{"formula": "Y6BaSe3S2", "sg": "C2/m", "xc": "ML-r2SCAN+rVV10", "interconnect figure of merit ρλ [×10⁻¹⁶ Ω m²]": 27.3}
{"formula": "Zr54Os17", "sg": "Immm", "xc": "ML-r2SCAN", "interconnect figure of merit ρλ [×10⁻¹⁶ Ω m²]": 24.9}
{"formula": "Mg7CdAg16S32O8", "sg": "Imma", "xc": "ML-r2SCAN", "interconnect figure of merit ρλ [×10⁻¹⁶ Ω m²]": 50.4}
{"formula": "Rb4La4ZnGe", "sg": "Amm2", "xc": "ML-r2SCAN", "interconnect figure of merit ρλ [×10⁻¹⁶ Ω m²]": 84}
{"formula": "Y2MgZn6", "sg": "P-3m1", "xc": "ML-r2SCAN", "interconnect figure of merit ρλ [×10⁻¹⁶ Ω m²]": 12.0}
{"formula": "Zr2GaCoGe", "sg": "P4/mbm", "xc": "ML-r2SCAN", "interconnect figure of merit ρλ [×10⁻¹⁶ Ω m²]": 33.8}
{"formula": "Sr2Au6Sn3", "sg": "P-62m", "xc": "ML-r2SCAN", "interconnect figure of merit ρλ [×10⁻¹⁶ Ω m²]": 22.4}
{"formula": "Ca4Ta3MnSi4As4", "sg": "C2", "xc": "ML-r2SCAN", "interconnect figure of merit ρλ [×10⁻¹⁶ Ω m²]": 47.2}
{"formula": "Y3Co7As2", "sg": "R-3m", "xc": "ML-r2SCAN", "interconnect figure of merit ρλ [×10⁻¹⁶ Ω m²]": 38.0}
{"formula": "SrPt3GeP", "sg": "Cmcm", "xc": "ML-r2SCAN", "interconnect figure of merit ρλ [×10⁻¹⁶ Ω m²]": 23.0}
{"formula": "Sc3Cs7Br", "sg": "P3m1", "xc": "ML-r2SCAN+rVV10", "interconnect figure of merit ρλ [×10⁻¹⁶ Ω m²]": 96}
{"formula": "MnPd8Pt2", "sg": "C2/m", "xc": "ML-r2SCAN", "interconnect figure of merit ρλ [×10⁻¹⁶ Ω m²]": 10.6}
{"formula": "SmTa26C27", "sg": "Pmn2_1", "xc": "ML-r2SCAN", "interconnect figure of merit ρλ [×10⁻¹⁶ Ω m²]": 14.1}
{"formula": "La2Pd3Sn4", "sg": "Cmce", "xc": "ML-r2SCAN", "interconnect figure of merit ρλ [×10⁻¹⁶ Ω m²]": 23.7}
{"formula": "La2Pt3GaSi4", "sg": "P-4m2", "xc": "ML-r2SCAN", "interconnect figure of merit ρλ [×10⁻¹⁶ Ω m²]": 17.0}
{"formula": "HfMg8Ga2", "sg": "C2/m", "xc": "ML-r2SCAN", "interconnect figure of merit ρλ [×10⁻¹⁶ Ω m²]": 20.7}
{"formula": "Ti2VN", "sg": "P4/mmm", "xc": "ML-r2SCAN", "interconnect figure of merit ρλ [×10⁻¹⁶ Ω m²]": 16.7}
{"formula": "Mn2Al10InCu2Ag9", "sg": "P4/mmm", "xc": "ML-r2SCAN", "interconnect figure of merit ρλ [×10⁻¹⁶ Ω m²]": 15.2}
{"formula": "Mg2RhAu3", "sg": "Cmmm", "xc": "ML-r2SCAN", "interconnect figure of merit ρλ [×10⁻¹⁶ Ω m²]": 13.4}
{"formula": "Y3Cu3Al8", "sg": "Immm", "xc": "ML-r2SCAN", "interconnect figure of merit ρλ [×10⁻¹⁶ Ω m²]": 23.7}
{"formula": "CaY2Ag2", "sg": "P2_1/m", "xc": "ML-r2SCAN", "interconnect figure of merit ρλ [×10⁻¹⁶ Ω m²]": 27.1}
{"formula": "Ba6PdIr2Ag", "sg": "R3", "xc": "ML-r2SCAN", "interconnect figure of merit ρλ [×10⁻¹⁶ Ω m²]": 37.6}
{"formula": "La4CoInSn", "sg": "Cmcm", "xc": "ML-r2SCAN", "interconnect figure of merit ρλ [×10⁻¹⁶ Ω m²]": 35.0}
{"formula": "Al3As", "sg": "Pmmn", "xc": "ML-r2SCAN", "interconnect figure of merit ρλ [×10⁻¹⁶ Ω m²]": 10.2}